Properties predicted by machine learning (not simulated directly):

[ML-HSE] Ca2SrAs4 (No. 43), Pr(As) center (remark: further charges may be stable; 4f levels left out): transition level above valence band (0/-1) = 0.91 eV
[ML-r²SCAN+rVV10 with HSE06 band edges] 4H SiC(11-20) on Fm-3m LiCl(100): valence offset (film less substrate) = 3.09 eV